# Predictions of a model fitted to DFT

[ML-r2SCAN meta-GGA] Al₂TiO₅ [Pnma, orthorhombic]: maximum longitudinal phonon frequency at the Gamma point = 991 1/cm
[ML-r2SCAN meta-GGA] Sr₂CuO₂Cl₂ [I4/mmm, tetragonal]: maximum longitudinal phonon frequency at the Gamma point = 562 1/cm
[ML-r2SCAN meta-GGA] Li2CuAsAu2S12 [P2/c]: maximum longitudinal phonon frequency at the Gamma point = 476 1/cm
[ML-r2SCAN meta-GGA] CuTi(PO₄)₂ [P2₁/m, monoclinic]: maximum longitudinal phonon frequency at the Gamma point = 1268 1/cm
[ML-r²SCAN+rVV10] KRbLi₂HfN₂O₉ [Pcca, orthorhombic]: maximum longitudinal phonon frequency at the Gamma point = 1395 1/cm
[ML-r²SCAN+rVV10] SbS₂F₆ [P1̄, triclinic]: maximum longitudinal phonon frequency at the Gamma point = 788 1/cm
[ML-r2SCAN meta-GGA] Ba₂Sn₅N₈ [Pmn2₁, orthorhombic]: maximum longitudinal phonon frequency at the Gamma point = 775 1/cm
[ML-r2SCAN meta-GGA] Sc₂CO [I4̄2d, tetragonal]: maximum longitudinal phonon frequency at the Gamma point = 708 1/cm
[ML-r2SCAN meta-GGA] Li₇SbTe₂ [Imm2, orthorhombic]: maximum longitudinal phonon frequency at the Gamma point = 406 1/cm
[ML-r²SCAN+U] Cr6Hg5P4O20 [R3]: maximum longitudinal phonon frequency at the Gamma point = 1093 1/cm
[ML-r2SCAN meta-GGA] La₃NiGaS₇ [P6₃, hexagonal]: maximum longitudinal phonon frequency at the Gamma point = 387 1/cm
[ML-r²SCAN+rVV10] Cs₂S [R3̄m, rhombohedral]: maximum longitudinal phonon frequency at the Gamma point = 209 1/cm
[ML-r2SCAN meta-GGA] SnPdF₆ [P1̄, triclinic]: maximum longitudinal phonon frequency at the Gamma point = 638 1/cm
[ML-r2SCAN meta-GGA] Ba₂PoF₈ [Imm2, orthorhombic]: maximum longitudinal phonon frequency at the Gamma point = 477 1/cm
[ML-r2SCAN meta-GGA] SrSiOS₂ [P2₁2₁2₁, orthorhombic]: maximum longitudinal phonon frequency at the Gamma point = 987 1/cm
[ML-r²SCAN+rVV10] CsNdSe₂ [R3̄m, rhombohedral]: maximum longitudinal phonon frequency at the Gamma point = 193 1/cm
[ML-r²SCAN+U] LaMnO(PO₄) [P1̄, triclinic]: maximum longitudinal phonon frequency at the Gamma point = 1112 1/cm
[ML-r2SCAN meta-GGA] HfNbVZnO₈ [P2, monoclinic]: maximum longitudinal phonon frequency at the Gamma point = 880 1/cm
[ML-r²SCAN+rVV10] Cd₄BeTe₅ [I4̄, tetragonal]: maximum longitudinal phonon frequency at the Gamma point = 419 1/cm
[ML-r2SCAN meta-GGA] ZnGaInO₄ [Imma, orthorhombic]: maximum longitudinal phonon frequency at the Gamma point = 655 1/cm
[ML-r2SCAN meta-GGA] BaY2S4 [Cmcm]: maximum longitudinal phonon frequency at the Gamma point = 357 1/cm
[ML-r2SCAN meta-GGA] KLaMo₂O₈ [P1̄, triclinic]: maximum longitudinal phonon frequency at the Gamma point = 963 1/cm
[ML-r2SCAN meta-GGA] ZnBe₂S₃ [Cc, monoclinic]: maximum longitudinal phonon frequency at the Gamma point = 625 1/cm
[ML-r2SCAN meta-GGA] Sr₂CdBeO₂S₂ [P3m1, trigonal]: maximum longitudinal phonon frequency at the Gamma point = 891 1/cm